| Compound | Symmetry | Case | Method | Remark | Result |
|---|---|---|---|---|---|
| C2/m ZnV2O6 (10-1)/Fm-3m RbI (100) interface | - | - | ML-r²SCAN+rVV10 with HSE06 band edges | - | valence offset (film less substrate) -1.94 eV |
| Mo | Im-3m | dilute O solute | ML-r2SCAN meta-GGA | - | heat of solution from its element -0.02 eV |
| monoclinic RaCu2ThS4 | C2/m | (101) facet, from the bulk band edges | ML-HSE06 hybrid DFT | - | ionization energy 5.31 eV |
| amorphous Si49Ti21Al18La12 oxynitride with 21% N | - | - | an ML model of a learned potential | - | density 3.41 g/cm³ |
| rhombohedral Sc7C2O6 | R-3m | (10-11) facet | ML-r2SCAN meta-GGA | - | work function 2.94 eV |
| YIr on CdSe(0001) | - | - | ML-r2SCAN meta-GGA | - | interface energy -0.82 J/m² |
| hexagonal V4GaAsO2 | P-6m2 | - | ML-r2SCAN meta-GGA | - | estimated band gap 0.00 eV |
| SrMn3O7 | P3m1 | (11-20) surface, from the bulk band edges | ML-r²SCAN+U | - | ionization energy 6.58 eV |
| PdGe on InAs (110) | - | - | ML-r2SCAN meta-GGA | - | interface energy 0.68 J/m² |
| tetragonal Cs2LiRuBr6 | I-4m2 | - | ML-r²SCAN+rVV10 | - | bulk modulus 19.4 GPa |
| amorphous Ge31Sb11Se44S14 | - | - | an ML model of a learned potential | - | density 4.35 g/cm³ |
| orthorhombic ZrNiB2 | Cmcm | - | ML-r2SCAN meta-GGA | without LO-TO splitting | top optical phonon 749 cm-1 |
| Ru(0001) on ZnWO4(010) (wolframite structure) | - | - | ML-r²SCAN+rVV10 with HSE06 band edges | - | electron barrier 0.58 eV |
| orthorhombic LuCuZrS4 | Imma | (121) facet | ML-r2SCAN meta-GGA | - | surface energy 0.63 J/m2 |
| AlAs0.4375P0.5625/GaAs0.8125P0.1875 on Al0.5Ga0.5P(001) | - | - | ML-HSE06+SOC | this method failed a lab check | electron barrier from the first layer into the second 0.55 eV |
| a-TaSiSbSe (atomic ratio Ta:Si:Sb:Se = 7:40:29:24) | - | - | ML-r²SCAN with HSE06's shift | a learned potential made the glass; this method failed a lab check | estimated Tauc gap 0.84 eV |
| PtSn4 on 6H-SiC (000-1) | - | - | ML-r²SCAN with HSE06 band edges | this method failed a lab check | electron barrier 2.08 eV |
| trigonal Hf5Sc30In3Sn2 | P3m1 | - | ML-r2SCAN meta-GGA | - | bulk modulus 67 GPa |
| monoclinic UVSi2O9 | P2/c | - | ML-r²SCAN+U+rVV10 | - | shear modulus 49.0 GPa |
| Pm-3m Sr3SnO (110) contact on P6_3/mmc MoS2 (0001) | - | - | ML-r²SCAN+rVV10 with HSE06 band edges | this method failed a lab check | electron barrier 0.38 eV |
| CaFe2O4-type BaHo2O4 | - | neutral O vacancy (VO), O-rich | ML-r2SCAN meta-GGA | - | defect formation energy 7.03 eV |
| orthorhombic Sm3Pd2Sn3 | Cmcm | (001) facet | ML-r2SCAN meta-GGA | - | surface energy 1.07 J/m2 |
| a-GeSiSbSe (atomic ratio Ge:Si:Sb:Se = 28:12:19:41) | - | - | ML-r²SCAN+D3 | a learned potential made the glass | formation energy -0.10 eV/atom |
| tetragonal BaP2F8 | I-4 | - | ML-r2SCAN meta-GGA | - | bulk modulus 14.9 GPa |